Estimated by a model fitted to DFT

| Formula | Symmetry | System | Functional | Result |
|---|---|---|---|---|
| tungstenite (WS2) | P63/mmc | Sn-for-W substitution neighboring a Na-for-W substitution | ML-estimated HSE06 | binding energy (positive if they attract) (Na_W(-1) + Sn_W(-1) → Na_W–Sn_W(-2)) 0.46 eV |
| alpha-Al2O3 | R-3c | Cl on O's site next to interstitial O | ML-HSE06 | binding energy (positive if they attract) (Cl_O(+1) + O_i(0) → Cl_O–O_i(+1)) 0.4 eV |
| 4H-SiC | P63mc | S on C's site next to interstitial Ni | ML-HSE06 | binding energy (positive if they attract) (between neutral defects) 1.01 eV |
| diamond cubic Si | - | interstitial Cr neighboring a Be substitutional | ML-estimated HSE06 | binding energy (positive if they attract) (Be_Si(-2) + Cr_i(+1) → Be_Si–Cr_i(-1)) 1.13 eV |
| β-Si3N4 | P63/m | C on N's site next to Zn on Si's site | ML-predicted HSE06 | binding energy (positive if they attract) (Fermi level at mid-gap) -0.74 eV |
| B1 MgO | - | Ti-for-Mg substitution neighboring a Sr-for-Mg substitution | surrogate HSE06 | binding energy (positive if they attract) (Sr_Mg(0) + Ti_Mg(+2) → Sr_Mg–Ti_Mg(+2)) 0.12 eV |
| monoclinic HfO2 | - | Sr-for-Hf substitution neighboring a Mo-for-Hf substitution | ML-estimated HSE06 | binding energy (positive if they attract) (Mo_Hf(0) + Sr_Hf(-2) → Mo_Hf–Sr_Hf(-2)) 0.18 eV |
| fluorite CaF2 | - | Sr-for-Ca substitution neighboring an O-for-F substitution | ML-estimated HSE06 | binding energy (positive if they attract) (O_F(0) + Sr_Ca(0) → O_F–Sr_Ca(0)) 0.2 eV |